Machine-learning estimates, not calculations

At the surrogate r2SCAN+rVV10 level, the pyrite-type PdSb₂(111)/L12 VIr₃(111) interface shows a work of separation of 2.9 J m-2.

At the surrogate r2SCAN+rVV10 level, the hexagonal Nb₂AlC(10-10)/α-W(110) interface shows a work of separation of 3.2 J m-2.

At the surrogate r2SCAN+rVV10 level, P63/mmc Mo2GaC(0001) on Fm-3m K2Pt(111) (remark: this method failed a lab check: work of separation) shows a work of separation of 1.9 J m-2.

At the surrogate r2SCAN+rVV10 level, the trigonal La₂O₂S(0001)/cubic AlP(110) interface shows a work of separation of 1.4 J m-2.